Mg8Nb4Pd12Pt6Au5 (C2/m) | ML-r²SCAN, quasi-harmonic to first order | r2SCAN-calculated average linear thermal expansivity at room temperature 11.5 ppm/K
Sr₂YPaO₆ (P2₁/c) | ML-r²SCAN, quasi-harmonic to first order | r2SCAN-calculated average linear thermal expansivity at room temperature 8.0 ppm/K
BaSrAlBiS₅ (P-4m2) | ML-r2SCAN meta-GGA | α_V/3 at room temperature 15.1 ppm/K
ZrNb₂C₂ (R-3m) | ML-r²SCAN, quasi-harmonic to first order | r2SCAN-calculated average linear thermal expansivity at room temperature 4.9 ppm/K
Fe₃Al₂Ge (P6₃/mmc) | ML-r²SCAN, quasi-harmonic to first order | r2SCAN-calculated average linear thermal expansivity at room temperature 11.9 ppm/K
LaY₂P₃ (C2/m) | ML-r²SCAN+rVV10 | α_V/3 at room temperature 9.0 ppm/K
CuAu3H (Amm2) | ML-r²SCAN, quasi-harmonic to first order | r2SCAN-calculated average linear thermal expansivity at room temperature 17.3 ppm/K
MgF2 (Fm-3m) | ML-r2SCAN meta-GGA | α_V/3 at room temperature 16.6 ppm/K